{"formula": "ScIn3P4", "sg": "#215", "case": "neutral indium-site vacancy (V(In)), In-rich conditions", "xc": "ML-DFT-r2SCAN", "change in net magnetic moment [μ_B]": 1.7}
{"formula": "Ta3W", "sg": "#187", "case": "neutral tantalum-site vacancy (V(Ta)), Ta-rich conditions", "xc": "ML-DFT-r2SCAN", "change in net magnetic moment [μ_B]": 0.0}
{"formula": "Pt20Li3B6", "sg": "#225", "case": "neutral lithium-site vacancy (V(Li)), Li-rich conditions", "xc": "ML-DFT-r2SCAN", "change in net magnetic moment [μ_B]": 0.0}
{"formula": "SnCo", "sg": "#191", "case": "neutral tin-site vacancy (V(Sn)), Sn-rich conditions", "xc": "ML-DFT-r2SCAN", "change in net magnetic moment [μ_B]": 0.0}
{"formula": "Mg6Ca5Sr", "sg": "#65", "case": "neutral calcium-site vacancy (V(Ca)), Ca-rich conditions", "xc": "ML-DFT-r2SCAN", "change in net magnetic moment [μ_B]": 0.0}
{"formula": "SrFe2Sb2", "sg": "I4/mmm", "case": "neutral Sr vacancy, Sr-rich", "xc": "ML-DFT-r2SCAN", "change in net magnetic moment [μ_B]": 0.0}
{"formula": "AlPt2", "sg": "Cmcm", "case": "neutral Al vacancy, Al-rich", "xc": "ML-DFT-r2SCAN", "change in net magnetic moment [μ_B]": 0.0}
{"formula": "IrMnSrO6", "sg": "#149", "case": "neutral manganese-site vacancy (V(Mn)), Mn-rich conditions", "xc": "ML-r²SCAN+U", "change in net magnetic moment [μ_B]": 1.9}
{"formula": "Be2Bi3ScS8", "sg": "C2/m", "case": "neutral Be vacancy, Be-rich", "xc": "ML-DFT-r2SCAN", "change in net magnetic moment [μ_B]": 0.0}
{"formula": "GaFe2YC", "sg": "#63", "case": "neutral yttrium-site vacancy (V(Y)), Y-rich conditions", "xc": "ML-DFT-r2SCAN", "change in net magnetic moment [μ_B]": 0.1}
{"formula": "Ir4Ni8VTi5", "sg": "#164", "case": "neutral iridium-site vacancy (v(Ir)), Ir-rich conditions", "xc": "ML-DFT-r2SCAN", "change in net magnetic moment [μ_B]": 0.0}
{"formula": "InCa2BO5", "sg": "#46", "case": "neutral boron-site vacancy (V(B)), B-rich conditions", "xc": "ML-r²SCAN+U", "change in net magnetic moment [μ_B]": 1.0}
{"formula": "Cu7Ca10", "sg": "#12", "case": "neutral copper-site vacancy (V(Cu)), Cu-rich conditions", "xc": "ML-DFT-r2SCAN", "change in net magnetic moment [μ_B]": 0.0}
{"formula": "CaNb3", "sg": "#223", "case": "neutral niobium-site vacancy (V(Nb)), Nb-rich conditions", "xc": "ML-DFT-r2SCAN", "change in net magnetic moment [μ_B]": 0.0}
{"formula": "W3Mo9Y6Gd2O48", "sg": "#4", "case": "neutral oxygen-site vacancy (V(O)), O-rich conditions", "xc": "ML-DFT-r2SCAN", "change in net magnetic moment [μ_B]": 0.0}
{"formula": "CsIClF", "sg": "#160", "case": "neutral fluorine-site vacancy (V(F)), F-rich conditions", "xc": "ML-DFT-r2SCAN", "change in net magnetic moment [μ_B]": 1.0}
{"formula": "Al6O13", "sg": "C2/m", "case": "neutral Al vacancy, Al-rich", "xc": "ML-r²SCAN+U", "change in net magnetic moment [μ_B]": 1.5}
{"formula": "Mn5Ba6OS15", "sg": "#20", "case": "neutral sulfur-site vacancy (V(S)), S-rich conditions", "xc": "ML-r²SCAN+U", "change in net magnetic moment [μ_B]": 0.5}
{"formula": "SrCaSi2O6", "sg": "Pmn21", "case": "neutral O vacancy, O-rich", "xc": "ML-DFT-r2SCAN", "change in net magnetic moment [μ_B]": 0.0}
{"formula": "GaNaS2", "sg": "#33", "case": "neutral sulfur-site vacancy (V(S)), S-rich conditions", "xc": "ML-DFT-r2SCAN", "change in net magnetic moment [μ_B]": 0.0}
{"formula": "AlLa2Sc2", "sg": "#127", "case": "neutral lanthanum-site vacancy (V(La)), La-rich conditions", "xc": "ML-DFT-r2SCAN", "change in net magnetic moment [μ_B]": 0.0}
{"formula": "Sc4Gd2O9", "sg": "#55", "case": "neutral oxygen-site vacancy (V(O)), O-rich conditions", "xc": "ML-r²SCAN+U", "change in net magnetic moment [μ_B]": 0.0}
{"formula": "CuSiTe3", "sg": "R-3", "case": "neutral Cu vacancy, Cu-rich", "xc": "ML-DFT-r2SCAN", "change in net magnetic moment [μ_B]": 0.0}
{"formula": "triniobium aluminide (Nb3Al)", "sg": "#223", "case": "neutral aluminum-site vacancy (V(Al)), Al-rich conditions", "xc": "ML-DFT-r2SCAN", "change in net magnetic moment [μ_B]": 0.0}
{"formula": "MgCu2Te3", "sg": "#44", "case": "neutral tellurium-site vacancy (V(Te)), Te-rich conditions", "xc": "ML-r²SCAN+rVV10", "change in net magnetic moment [μ_B]": 0.0}
{"formula": "SrReO4", "sg": "C2/c", "case": "neutral Re vacancy, Re-rich", "xc": "ML-DFT-r2SCAN", "change in net magnetic moment [μ_B]": 0.4}
{"formula": "InMo2O", "sg": "#63", "case": "neutral indium-site vacancy (V(In)), In-rich conditions", "xc": "ML-DFT-r2SCAN", "change in net magnetic moment [μ_B]": 0.0}
{"formula": "GaZr5Ge3", "sg": "#193", "case": "neutral zirconium-site vacancy (V(Zr)), Zr-rich conditions", "xc": "ML-DFT-r2SCAN", "change in net magnetic moment [μ_B]": 0.0}
{"formula": "GaNi20B14", "sg": "#225", "case": "neutral boron-site vacancy (V(B)), B-rich conditions", "xc": "ML-DFT-r2SCAN", "change in net magnetic moment [μ_B]": 0.0}
{"formula": "Cu4Zr3Ge2", "sg": "#189", "case": "neutral copper-site vacancy (V(Cu)), Cu-rich conditions", "xc": "ML-DFT-r2SCAN", "change in net magnetic moment [μ_B]": 0.0}
{"formula": "Pb2ScNbO6", "sg": "Pa-3", "case": "neutral Sc vacancy, Sc-rich", "xc": "ML-DFT-r2SCAN", "change in net magnetic moment [μ_B]": 1.5}
{"formula": "Sc5Ga2Te2", "sg": "Cmce", "case": "neutral Ga vacancy, Ga-rich", "xc": "ML-DFT-r2SCAN", "change in net magnetic moment [μ_B]": 1.3}